According to ML-r2SCAN+rVV10, Sn4GaInK2(110) surface in P212121 has a surface energy σ of 0.61 J m⁻².

At the ML-r2SCAN+rVV10 with HSE06 band edges level, InSe monolayer in contact with Tl(0001) (remark: this method failed a lab check) shows a Schottky barrier height for electrons of 0.04 eV.

At the ML-HSE06 with spin–orbit coupling level, CdTe/Hg0.125Cd0.875Te, strained to Zn0.0625Mg0.9375Te (001) (remark: this method failed a lab check) shows a band offset VBM(CdTe) − VBM(Hg0.125Cd0.875Te) of -0.08 eV.

According to ML-r2SCAN, the Sc–Ga antisite pair in Ga3ScO6 in C2 (charge: 0) has a site-exchange energy for two neighboring atoms of 0.14 eV.

At the ML-r2SCAN level, the Au3W/amorphous Al2O3 interface (remark: a learned potential made the glass; this method failed a lab check) shows an effective work function of 4.72 eV.

At the ML-r2SCAN+rVV10 level, monoclinic Ta2Te3(20-1)/fcc Cu(111) (remark: this method failed a lab check) shows a work of separation of 1.09 J m⁻².

At the ML-r2SCAN+rVV10 level, TiNa2Rb2S4 in P42/mcm (at 300 kelvin) shows an isotopically pure κph of 0.91 W/mK.

According to ML-HSE06, Bi2Mn2LiNa in Pc has a predicted bandgap energy of 0.66 eV.

According to ML-r2SCAN, the AgPt/amorphous HfSiO4 interface (remark: a learned potential made the glass) has a W_sep (unrelaxed) of 0.54 J m⁻².

At the ML-r2SCAN level, Zn3FeGe3Pt2 in Pnma shows an electrical resistivity at 300 K of 48 μΩ cm.

At the ML-r2SCAN+rVV10 level, SnAm2S5 in Pbam shows a B0 of 79 GPa.

At the ML-r2SCAN and r2SCAN+rVV10 level, KH4ClO6·H2O in P-1 shows an electronic part of the relative permittivity (εel) of 2.13.